Surrogate-model predictions

At the surrogate r2SCAN+rVV10 level, Pd₃Sn(110) on top of PrCd(100) shows a work of separation of 3.71 J/m². At the surrogate r2SCAN+rVV10 level, Fm-3m Au(100) on Fdd2 Ba3P4(010) (remark: this method failed a lab check: work of separation) shows a work of separation of 1.35 J/m². At the surrogate r2SCAN+rVV10 level, Ta₂Ni(110) on top of rhombohedral GeTe(112̄0) (remark: this method failed a lab check: work of separation) shows a work of separation of 3.18 J/m². At the surrogate r2SCAN+rVV10 level, I41/a CaWO4(112) on P63/m Sr3GaN3(0001) shows a work of separation of 0.85 J/m². According to surrogate r2SCAN+rVV10, YB₄(100) on top of hexagonal NbN(101̄2) has a work of separation of 2.75 J/m². According to surrogate r2SCAN+rVV10, Tl(0001) on LiNbO3(11−20) (lithium niobate structure) (remark: this method failed a lab check: a work of adhesion's change between two substrates) has a work of separation of 0.41 J/m². According to surrogate r2SCAN+rVV10, hexagonal GaN(101̄0) on top of rhombohedral Al₂O₃(112̄3) has a work of separation of 1.88 J/m². At the surrogate r2SCAN+rVV10 level, Na(110) in contact with CeO₂(111) (remark: this method failed a lab check: a work of adhesion's change between two substrates) shows a work of separation of 1.24 J/m². At the surrogate r2SCAN+rVV10 level, SrZn₂P₂(0001) on top of hexagonal CdS(101̄0) shows a work of separation of 0.95 J/m². At the surrogate r2SCAN+rVV10 level, Fm-3m CaSe(100) on P4/nmm Ba2OTe(001) shows a work of separation of 0.32 J/m². At the surrogate r2SCAN+rVV10 level, Ti₈C₅(011̄2) on top of Ta(100) shows a work of separation of 3.28 J/m². At the surrogate r2SCAN+rVV10 level, K(110) in contact with LiF(110) (remark: this method failed a lab check: a work of adhesion's change between two substrates) shows a work of separation of 0.32 J/m². At the surrogate r2SCAN+rVV10 level, BaAgSb(101̄0) on top of ErAuSn(110) shows a work of separation of 1.17 J/m². At the surrogate r2SCAN+rVV10 level, Mo(100) on top of V₃Sn(100) shows a work of separation of 5.2 J/m². According to surrogate r2SCAN+rVV10, Sb(0001) on YVO4(110) (zircon structure) (remark: this method failed a lab check: a work of adhesion's change between two substrates) has a work of separation of 0.28 J/m². According to surrogate r2SCAN+rVV10, ZrB₁₂(110) on top of AlSb(110) (remark: this method failed a lab check: work of separation) has a work of separation of 1.88 J/m². According to surrogate r2SCAN+rVV10, SrTl(100) on top of Ti₃InN(100) has a work of separation of 2.49 J/m². According to surrogate r2SCAN+rVV10, Rh(111) in contact with Ni₂Si(210) (remark: this method has passed no lab check, and failed one on pairs that react) has a work of separation of 4.42 J/m². At the surrogate r2SCAN+rVV10 level, GaSb(100) on top of CdZnTe₂(112) [zincblende (110)] shows a work of separation of 0.51 J/m². According to surrogate r2SCAN+rVV10, TiSb₂(110) on top of YAg(110) has a work of separation of 2.13 J/m². At the surrogate r2SCAN+rVV10 level, fcc Co(111) on top of SrIn₂P₂(0001) (remark: this method failed a lab check: work of separation) shows a work of separation of 2.17 J/m². At the surrogate r2SCAN+rVV10 level, In(001) on top of SnSe(010) (Cmcm) (remark: this method failed a lab check: work of separation) shows a work of separation of 0.56 J/m². According to surrogate r2SCAN+rVV10, fcc Co(110) on top of Ba₂OTe(001) (remark: this method failed a lab check: work of separation) has a work of separation of 0.84 J/m². According to surrogate r2SCAN+rVV10, As(0001) on top of NbIr₃(111) has a work of separation of 2.18 J/m².